Q: What does ML-r²SCAN give for Bi<sub>4</sub>ScO<sub>9</sub> in P2/c?
A: The CBM effective mass is 2.42 m_0.

Task: estimate the ML-HSE06 on a learned potential's paths result for Vac<sub>La</sub> migration in La<sub>2</sub>Ti<sub>2</sub>O<sub>7</sub> in Fd-3m (ion charge: 3, path: the easiest).
Answer: barrier height for migration 2.30 eV

Q: What does ML-r²SCAN with HSE06 band edges give for a Hf<sub>3</sub>Ge<sub>2</sub>/Si(111) Schottky contact, with segregated Se (remark: this method failed a lab check)?
A: The Schottky barrier Φ<sub>n</sub> is 0.36 eV.

Task: estimate the ML-r²SCAN result for Zr<sub>4</sub>Ti<sub>2</sub>Si<sub>9</sub>As<sub>3</sub> in I-4m2.
Answer: compression modulus 131 GPa

Task: estimate the ML-r²SCAN result for amorphous Si58Al34Ta8 oxynitride with 36% N (remark: a learned potential made the glass).
Answer: energy of formation -2.22 eV atom⁻¹

Q: What does ML-r²SCAN give for Ra<sub>3</sub>Y(BO<sub>3</sub>)<sub>3</sub> in P2<sub>1</sub>?
A: The static dielectric constant is 11.9.

Q: What does ML-r²SCAN give for Al<sub>3</sub>Cd<sub>4</sub>GaS<sub>12</sub> in P2<sub>1</sub>/c?
A: The compression modulus is 39.0 GPa.

Q: What does ML-r²SCAN give for the (10-3) surface of WTeO6 in P21?
A: The surface energy γ is 1.06 J/m^2.

Q: What does ML-r²SCAN give for NaAsSe<sub>2</sub> in Fd-3m (remark: without LO-TO splitting)?
A: The highest optical phonon frequency at Γ is 204 cm^-1.

Q: What does ML-r²SCAN give for Mn3Cu5(CuH) in Pnma?
A: The predicted E<sub>gap</sub> is 0.00 eV.

Q: What does ML-r²SCAN give for As<sub>6</sub>Ge<sub>5</sub>Sn<sub>2</sub> in P4/mmm?
A: The ΔE<sub>f</sub> is 0.06 eV atom⁻¹.

Task: estimate the ML-r²SCAN with HSE06 band edges result for a native oxygen interstitial in Mg<sub>15</sub>ZnO<sub>16</sub> in Im-3m (remark: further charges may be stable).
Answer: trap level E<sub>t</sub> − E<sub>v</sub> (0/−) 4.15 eV

Q: What does ML-r²SCAN give for a (20-21)-oriented Ti<sub>5</sub>CdB<sub>8</sub> surface in P-6m2?
A: The r²SCAN ΔE<sub>ads</sub>(O) is -2.96 eV.

Task: estimate the ML-r²SCAN result for a neutral cobalt vacancy defect in SrPdCo in Pnma (Co-rich).
Answer: formation energy E<sub>f</sub> 0.22 eV

Q: What does ML-r²SCAN+rVV10 with HSE06 band edges give for cubic CaSe(100) on a tetragonal RbN<sub>3</sub>(001) substrate?
A: The valence-band edge of CaSe above that of RbN<sub>3</sub> is 2.18 eV.

Q: What does ML-HSE06 give for CrMoTe2 in Pmn21?
A: The predicted E<sub>gap</sub> is 0.00 eV.